Estimates for ideal, clean interfaces

ML-estimated r²SCAN+rVV10 run on hexagonal Tc (0001)/α-V3S (110) junction finished: work of separation (WoS) = 4.22 J/m^2